Surrogate-model predictions

surrogate r²SCAN+rVV10 gives the Er2O2Se(0001)/Rb2CaH4(001) interface a work of separation of 0.3 J/m².
surrogate r²SCAN+rVV10 predicts that Im-3m Cr(110) on Fm-3m RbCl(110) (remark: this method failed a lab check: work of separation) has a work of separation of 0.6 J/m².
surrogate r²SCAN+rVV10 gives P-3m1 Ni2In3(01-11) on P-6m2 WN(0001) a work of separation of 3.4 J/m².
surrogate r²SCAN+rVV10 predicts that ZrO2-terminated BaZrO3(001) with a Be(0001) overlayer (remark: this method failed a lab check: a work of adhesion's change between two substrates) has a work of separation of 0.9 J/m².
surrogate r²SCAN+rVV10 predicts that the Cu3Al(001)/Ag(100) interface has a work of separation of 2.2 J/m².
surrogate r²SCAN+rVV10 predicts that the LaPb3(100)/CaCrO4(110) interface (remark: this method failed a lab check: work of separation) has a work of separation of 1.2 J/m².
surrogate r²SCAN+rVV10 gives the LaMg3(110)/CoSn2(101) interface a work of separation of 2 J/m².
surrogate r²SCAN+rVV10 gives MoB2(10−14) with a NiAl(110) overlayer (remark: this method has passed no lab check, and failed one on pairs that react) a work of separation of 3.2 J/m².